MnFeSiO (F-43m) | ML-r2SCAN | estimated Eg 0.00 eV
Ge/Si0.65625Ge0.28125Sn0.0625 on Si0.78125Ge0.21875(001) | ML-HSE06+SOC (remark: this method failed a lab check) | CBO (Si0.65625Ge0.28125Sn0.0625 relative to Ge) -0.31 eV
PtAgZnIn (F-43m) | ML-r2SCAN | incompressibility 133 GPa
BaYbF4 (I4_1/amd) | ML-r2SCAN | ΔEf -3.92 eV per atom
Sr3MgSbNbO9 (P3m1), T/K = 300 | ML-r2SCAN | lattice thermal conductivity without isotope scattering 2.73 W/mK
InGeC3 (P-31m), (0001) slab | ML-r2SCAN | γ_surf 0.09 J/m2
PdSbN2 (I-42d), neutral N vacancy (V_N), in the nitrogen-rich limit | ML-r2SCAN+rVV10 | E_form -0.32 eV
KBiF4 (P4/mmm), (101) slab | ML-r2SCAN | γ_surf 0.31 J/m2
amorphous Ge65Mo24Si11 oxide | ML-r2SCAN+rVV10 (remark: a learned potential made the glass) | per-atom formation energy -2.01 eV per atom
HfGeO4 (Cmmm), (100) slab, from the bulk band edges | ML-r2SCAN | E_vac − E_VBM 7.96 eV
a-Ca0.35As0.22Se0.43 | ML-r2SCAN (remark: a learned potential made the glass) | εs 14.4
MnGa4Al (I4/mcm) | ML-r2SCAN | plasma frequency 3.42 eV
MgAl2Se4 (Pnma), Fe-on-Mg substitution (Fe_Mg) | ML-r2SCAN with HSE06 band edges (remark: further charges may be stable) | (0/-) level relative to the valence band maximum 2.78 eV
Er3AlC2 (P6_3/mmc), Al and Er on each other's sites, charge: 0 | ML-r2SCAN | E_f (close antisite pair) 2.78 eV
Cu2CdGeTe3S (Cm), Zn-on-Cu substitution (Zn_Cu) | ML-r2SCAN+rVV10 with HSE06 band edges (remark: further charges may be stable) | (+/0) level relative to the valence band maximum 0.74 eV
Nb15InB24 (P3m1) | ML-r2SCAN | incompressibility 269 GPa